Task: estimate the ML-HSE06 hybrid DFT result for CrMoP3O12 (space group P1).
Answer: estimated energy gap 1.42 eV

Q: What does ML-HSE06 hybrid DFT give for Sb3AsS4I3Cl (space group P1)?
A: The estimated energy gap is 2.19 eV.

Q: What does ML-G0W0 with spin-orbit coupling give for C12H12CdO6 (space group C2221)?
A: The estimated energy gap is 5.71 eV.

Q: What does ML-HSE06 hybrid DFT give for SrGeWO5 (space group C2/c)?
A: The estimated energy gap is 1.02 eV.